Compound; Space group; System; Functional; Result
TaPO5; P321; at 300 K; ML-r2SCAN; isotopically pure lattice thermal conductivity 3.6 W/(m K)
tetragonal BeTaBO₅; I4̄; for T = 300 K; ML-r2SCAN; isotopically pure lattice thermal conductivity 23.2 W/(m K)
CdRh2Se4; Fd-3m; at 300 K; ML-r2SCAN; isotopically pure lattice thermal conductivity 9.8 W/(m K)
tetragonal NaHg₂InS₄; I4̄2m; -; ML-r2SCAN+rVV10; mean lattice thermal conductivity with one isotope of each element at 300 K by the Boltzmann equation in r2SCAN 0.59 W/(m K)
orthorhombic Sr₉Mn₈ZnP₂O₃₂; Pmm2; for T = 300 K; ML-r2SCAN+U; isotopically pure lattice thermal conductivity 1.87 W/(m K)
Pb31VSe32; Pm-3m; at 300 K; ML-r2SCAN+rVV10; isotopically pure lattice thermal conductivity 1.34 W/(m K)
triclinic Sr₄InBi₂P; P1; -; ML-r2SCAN; mean lattice thermal conductivity with one isotope of each element at 300 K by the Boltzmann equation in r2SCAN 0.88 W/(m K)
monoclinic Rb₃NaRe₂N₆; C2/m; -; ML-r2SCAN; mean lattice thermal conductivity with one isotope of each element at 300 K by the Boltzmann equation in r2SCAN 1.59 W/(m K)
LuAlV2Pt4O16; R-3; at 300 K; ML-r2SCAN; isotopically pure lattice thermal conductivity 6.4 W/(m K)
NiPS3; C2/m; at 300 K; ML-r2SCAN+rVV10; isotopically pure lattice thermal conductivity 11.0 W/(m K)
cubic Ag₃TaS₄; P4̄3m; -; ML-r2SCAN; mean lattice thermal conductivity with one isotope of each element at 300 K by the Boltzmann equation in r2SCAN 1.90 W/(m K)
orthorhombic Be₂SiON₂; Cmc2₁; for T = 300 K; ML-r2SCAN; isotopically pure lattice thermal conductivity 116 W/(m K)
orthorhombic Ca₈TeSe₆S; Ama2; -; ML-r2SCAN; mean lattice thermal conductivity with one isotope of each element at 300 K by the Boltzmann equation in r2SCAN 4.5 W/(m K)
monoclinic CaSc₂O₄; C2/c; for T = 300 K; ML-r2SCAN; isotopically pure lattice thermal conductivity 7.9 W/(m K)
tetragonal Mg₂Zn₃SeS₄; I4̄m2; -; ML-r2SCAN+rVV10; mean lattice thermal conductivity with one isotope of each element at 300 K by the Boltzmann equation in r2SCAN 13.7 W/(m K)
tetragonal MgBeSe₂; I4̄2d; for T = 300 K; ML-r2SCAN+rVV10; isotopically pure lattice thermal conductivity 21.7 W/(m K)
monoclinic LaAlO₄; P2₁/c; for T = 300 K; ML-r2SCAN; isotopically pure lattice thermal conductivity 4.5 W/(m K)
tetragonal HgIn₂Te₄; I4̄; for T = 300 K; ML-r2SCAN+rVV10; isotopically pure lattice thermal conductivity 1.50 W/(m K)
Ag2CdSiTe4; I-42m; -; ML-r2SCAN; mean lattice thermal conductivity with one isotope of each element at 300 K by the Boltzmann equation in r2SCAN 0.93 W/(m K)
SnLuS2F; P4/mmm; at 300 K; ML-r2SCAN; isotopically pure lattice thermal conductivity 2.29 W/(m K)
monoclinic BaMoO₄; P2₁/c; for T = 300 K; ML-r2SCAN; isotopically pure lattice thermal conductivity 0.88 W/(m K)
InBi2O4I; P4/mmm; at 300 K; ML-r2SCAN; isotopically pure lattice thermal conductivity 5.0 W/(m K)
Li5InS4; P21/m; -; ML-r2SCAN; mean lattice thermal conductivity with one isotope of each element at 300 K by the Boltzmann equation in r2SCAN 1.38 W/(m K)
monoclinic Mn₂Cr₃InTe₆Se₂; Cc; -; ML-r2SCAN+rVV10; mean lattice thermal conductivity with one isotope of each element at 300 K by the Boltzmann equation in r2SCAN 2.71 W/(m K)